Machine-learning estimates, not calculations

{"compound": "monoclinic HfO2", "system": "Mg at a site normally held by Hf with substitutional O on the Hf site as its nearest neighbour", "method": "ML-HSE06", "remark": "shallow levels aren't counted", "-4/-5 thermodynamic level (from VBM) [eV]": 4.78}